Estimates, from a fitted model

Columns: ML-estimated longitudinal sound speed [mm/μs]; ML-estimated characteristic Debye temperature [K]; ML-estimated bulk modulus [GPa]
SrMgRh3C11O15 | 4.83, 297, 31.6
Dy2Mn2S7 | 4.84, 296, 68
Mg2GeH2O5 | 6.3, 524, 68
I4/mcm Ru5S3 | 5.7, 356, 186
K3CrAsO15 | 3.63, 252, 20.0
Al2P | 7.2, 472, 74
Mg2Si0.7505Ge0.0395Sn0.2Sb0.01 | 6.8, 501, 52
Fe2GaC | 6.0, 458, 182
W5B2 | 5.6, 450, 363
F-43m LuSbCo0.37Ni0.63 | 4.38, 289, 106
SrZn(CO3)2 | 5.9, 438, 86
Mg2Si0.3675Ge0.1225Sn0.5Bi0.01 | 5.7, 417, 48.0
Eu2CdSb2 | 3.27, 190, 41.1
P2_1/c Ag2S0.92Se0.08 | 3.02, 145, 59
AgZnGaSe3 | 3.96, 223, 57
Ba3Sn2S5 | 3.65, 205, 36.4
SbF5 (antimony(V) fluoride) (C2/m) | 3.12, 230, 14.7
ZrMoSb | 5.5, 348, 143
Rh0.06Ni0.94 | 5.8, 455, 192
Mg2Si0.79Sn0.18Ge0.02Sb0.01 | 6.9, 509, 52
Tl2HgPS4 | 2.50, 139, 24.9
(NH4)2PtBr6 | 2.51, 171, 14.1
Im-3 Ba0.92Ni4Sb6.7Si5.3 | 4.92, 327, 92
Ag2Se0.91S0.09 | 3.03, 147, 63